ML-r²SCAN gives Ge2Pt33Sc21Ti7 in P-3m1 an imaginary dielectric function ε_2 (interband only) at 1.5 eV of 23.1.
ML-r²SCAN predicts that AlNi2Y in F-43m has an imaginary dielectric function ε_2 (interband only) at 1.5 eV of 17.5.
ML-r²SCAN predicts that YCu9In2 in R-3m has an imaginary dielectric function ε_2 (interband only) at 1.5 eV of 21.6.
ML-r²SCAN gives Pd5Sn4Zr in P4/mmm an imaginary dielectric function ε_2 (interband only) at 1.5 eV of 23.8.